# Surrogate-model predictions

Within ML-r2SCAN, the (213) surface of K7Au3O2 in I4/mmm is found to have an E<sub>vac</sub> − E<sub>VBM</sub> of 2.4 eV. The (0 1 1) face of C<sub>12</sub>H<sub>8</sub>B<sub>2</sub>Br<sub>2</sub>O<sub>2</sub> in No. 14 was studied in ML-r2SCAN+rVV10, where its E<sub>vac</sub> − E<sub>VBM</sub> equals 5.8 eV. The (3 1 0) face of Ca<sub>2</sub>MoO<sub>4</sub> in No. 227 was studied in ML-r2SCAN+rVV10, where its E<sub>vac</sub> − E<sub>VBM</sub> equals 3.2 eV. The (11-20) face of MgMnGe<sub>3</sub>S<sub>8</sub> in No. 186 was studied in ML-r2SCAN+U, where its E<sub>vac</sub> − E<sub>VBM</sub> equals 5.9 eV. Within ML-r2SCAN+rVV10, the (1 3 -1) face of LiScTe<sub>2</sub> in No. 5 is found to have an E<sub>vac</sub> − E<sub>VBM</sub> of 5.2 eV. Within ML-r2SCAN+rVV10, the (0 0 1) face of Rb<sub>2</sub>BaCd<sub>2</sub>Te<sub>4</sub> in No. 72 is found to have an E<sub>vac</sub> − E<sub>VBM</sub> of 3.3 eV. The (1 1 1) face of C-type Sm<sub>2</sub>O<sub>3</sub> was studied in ML-r2SCAN (remark: 4f levels left out), where its E<sub>vac</sub> − E<sub>VBM</sub> equals 5.4 eV. The (0 0 1) face of Ni<sub>3</sub>Cr<sub>2</sub>O<sub>8</sub> in No. 20 was studied in ML-r2SCAN, where its E<sub>vac</sub> − E<sub>VBM</sub> equals 5.3 eV. Within ML-r2SCAN+rVV10, the (0 0 1) face of CsLi<sub>3</sub>I<sub>4</sub> in No. 63 is found to have an E<sub>vac</sub> − E<sub>VBM</sub> of 6.1 eV. The (2 2 1) face of AgAlCl<sub>4</sub> in No. 65 was studied in ML-r2SCAN, where its E<sub>vac</sub> − E<sub>VBM</sub> equals 6.9 eV. Within ML-r2SCAN, the (10-10) face of S<sub>5</sub>Na<sub>2</sub>C<sub>2</sub> in No. 194 is found to have an E<sub>vac</sub> − E<sub>VBM</sub> of 5.2 eV. The (0 1 0) face of La<sub>2</sub>W<sub>3</sub>O<sub>12</sub> in No. 15 was studied in ML-r2SCAN, where its E<sub>vac</sub> − E<sub>VBM</sub> equals 7.8 eV. Within ML-r2SCAN, the (0 1 0) face of LaTiNbO<sub>6</sub> in No. 19 is found to have an E<sub>vac</sub> − E<sub>VBM</sub> of 7.1 eV. The (1 0 2) face of Ga<sub>4</sub>AsP<sub>3</sub> in No. 121 was studied in ML-r2SCAN+rVV10, where its E<sub>vac</sub> − E<sub>VBM</sub> equals 5.5 eV. The (010) surface of Rb2Th2Se5 in Cmcm was studied in ML-r2SCAN+rVV10, where its E<sub>vac</sub> − E<sub>VBM</sub> equals 3.3 eV. Within ML-r2SCAN+rVV10, the (1 0 2) face of KGe<sub>3</sub>SbP<sub>2</sub> in No. 26 is found to have an E<sub>vac</sub> − E<sub>VBM</sub> of 4.2 eV.